Surrogate-model predictions

ML-HSE06 predicts that a vacancy of O next to interstitial N in monoclinic HfO2 (space group P21/c) has a pairing energy ((V_O–N_i)^{+5} formed from V_O^{+2} + N_i^{+3}, positive = bound) of -0.52 eV.
estimated HSE06 predicts that an As-for-Si substitution neighboring the C interstitial in α-quartz SiO2 (remark: shallow levels aren't counted) has a trap depth Ec − Et (+2/+1) of 6.82 eV.
ML-predicted HSE06 predicts that B on C's site next to interstitial Na in 4H-SiC (space group P63mc) has a pairing energy ((B_C–Na_i)^{0} formed from B_C^{-1} + Na_i^{+1}, positive = bound) of 0.85 eV.
estimated HSE06 predicts that an As-for-Ga substitution neighboring the Li interstitial in wurtzite GaN has a pairing energy ((As_Ga–Li_i)^{+3} formed from As_Ga^{+2} + Li_i^{+1}, positive = bound) of -0.94 eV.
ML-HSE06 predicts that Cl on O's site next to interstitial N in beta-Ga2O3 (space group C2/m) (remark: shallow levels aren't counted) has a trap level Et − Ev (+3/+2) of 0.74 eV.